Machine-learning estimates, not calculations

Crystal  Method  Remark  Work of separation [J/m^2]
Sr3P4(010) (Fdd2) with a Cu(111) (Fm-3m) overlayer  ML-predicted r2SCAN+rVV10  this method failed a lab check: work of separation  1.36
NbB(010) (Cmcm) with a Cr2AlC(0001) (P63/mmc) overlayer  ML-predicted r2SCAN+rVV10  -  4.97
NaScO2(10-14) (R-3m) with a Mo2B(101) (I4/mcm) overlayer  ML-predicted r2SCAN+rVV10  this method failed a lab check: work of separation  1.11
TiTe2(0001) (P-3m1) with a Ni3Sn4(001) (C2/m) overlayer  ML-predicted r2SCAN+rVV10  -  0.79